Within ML-r²SCAN+U, CaNi7Ag3Mo3O21 in R-3 is found to have a plasma frequency of 0.73 eV. The (110) surface plane of orthorhombic K3Zn(NO3)Cl4 in Pnma, no. 62 was studied in ML-r2SCAN, where its valence band maximum below the vacuum level equals 6.20 eV.